crystal  space group  system  method  remark  result
K4Ce4CuS11  P63mc, hexagonal  -  ML-r2SCAN meta-GGA  -  mean κ_lat at 300 K with no phonon–isotope scattering (r2SCAN phonon BTE) 0.97 W/m·K
Sr2In2O5  C2/m  C on O's site  ML-r2SCAN with HSE06 band edges  further charges may be stable  transition level ε(+1/0) measured from the VBM 2.14 eV